| compound | theory | remark | EWF [eV] |
|---|---|---|---|
| V3Al on Al2O3 | ML-r2SCAN meta-GGA | a learned potential made the glass; this method failed a lab check | 3.83 |
| crystalline TiN on HfO2, with 2 O/nm² at the interface | ML-r2SCAN meta-GGA | a learned potential made the glass; this method failed a lab check | 4.37 |
| crystalline PdTi on HfSiO4, with 2 O/nm² at the interface | ML-r2SCAN meta-GGA | a learned potential made the glass; this method failed a lab check | 4.24 |
| CrRh on SiO2 | ML-r2SCAN meta-GGA | a learned potential made the glass; this method failed a lab check | 4.38 |